Crystal & Space group & Case & Method & Remark & Result \\
\hline
GaTeBr & Pbca, #61 & - & ML-r²SCAN & - & mean electron effective mass 0.62 electron masses \\
Pca21 ZrO2(100) contacted by Pm-3m ScPt3(110) & - & - & ML-r2SCAN+rVV10 with HSE06 band edges & this method failed a lab check & electron barrier 1.67 eV \\
KCuSc2S4 & Cmcm & at 300 K & ML-r²SCAN & - & isotopically pure lattice thermal conductivity 3.4 W/(m K) \\
TeAs14O24 & P1, #1 & - & ML-r²SCAN & - & mean electron effective mass 5.3 electron masses \\